Values estimated by a neural network for real and hypothetical materials (not simulated directly)

When Ru$_{3}$W deposited on a-Al$_{2}$O$_{3}$ is calculated with ML-r²SCAN (remark: a learned potential made the glass), the unrelaxed work of separation is 1.74 J/m².
We ran ML-HSE06 on K on Ba's site in BaF2 (Fm-3m) (remark: further charges may be stable) and found that its transition level above valence band (0/-1) is 1.26 eV.
We ran ML-r²SCAN on Hf$_{3}$NbO (Pm$\bar{3}$m) and found that its bulk modulus is 166 GPa.
When the hafnium trialuminide–c-BN(110) interface is calculated with ML-r²SCAN with HSE06 band edges (remark: this method failed a lab check), the electron barrier is 2.73 eV.
When the lanthanum indate–LaSc$_{0.5}$Lu$_{0.5}$O$_{3}$ heterointerface grown on NaSbO$_{3}$(001) is calculated with an ML model of a dielectric-dependent hybrid + SOC (remark: this method failed a lab check), the electron barrier from the first layer into the second is 1.38 eV.
We ran ML-r²SCAN on Ba$_{16}$In$_{4}$Cu$_{3}$Pt (P2$_{1}$/m) and found that its plasma frequency is 1.18 eV.
We ran ML-r²SCAN on the Ti$_{3}$Pt$_{5}$–O-terminated diamond(001) interface and found that its interface energy is -3.25 J/m².
When BeTa on amorphous ZrO2 is calculated with ML-r²SCAN (remark: a learned potential made the glass; this method failed a lab check), the effective work function is 3.87 eV.
When the (110) surface of Fe9Cu3Ni2Pt (Cm) is calculated with ML-r²SCAN, the work function is 4.33 eV.
When a film of silver(110) on BaMg$_{2}$As$_{2}$(0001) is calculated with ML-r²SCAN+rVV10 with HSE06 band edges (remark: this method failed a lab check), the electron barrier is 0.60 eV.
We ran ML-r²SCAN on the (0 0 1) surface of copper(II) metaphosphate (CuP$_{2}$O$_{6}$) (P$\bar{1}$) and found that its ionization energy is 8.05 eV.
We ran ML-r²SCAN on BaPb$_{2}$(SO$_{4}$)$_{3}$ (P1) and found that its estimated band gap is 5.08 eV.
We ran ML-r²SCAN on glassy MgO-Sc$_{2}$O$_{3}$-SiO$_{2}$-Y$_{2}$O$_{3}$ (35.2 mol% SiO$_{2}$, 18.2 mol% Sc$_{2}$O$_{3}$ and 3 mol% Y$_{2}$O$_{3}$, balance MgO) (remark: a learned potential made the glass) and found that its formation energy is -3.21 eV/atom.
When the (112) surface of Y2MgCu3Ge4 (P-4m2) is calculated with ML-RPBE, the adsorption energy of H by RPBE is -0.22 eV.
We ran ML-r²SCAN and HSE06 on Tb$_{2}$Nd$_{2}$BeZnO$_{8}$ (I$\bar{4}$m2) and found that its electronic permittivity is 4.06.
When glassy S$_{68}$As$_{18}$Si$_{14}$ is calculated with an ML model of a learned potential, the density is 2.22 g/cm³.